compound & space group & functional & formation energy [eV/atom] \\
\hline
Rb$_{2}$CdSnTe$_{4}$ & No. 121 & ML-r2SCAN+rVV10 & -0.79 \\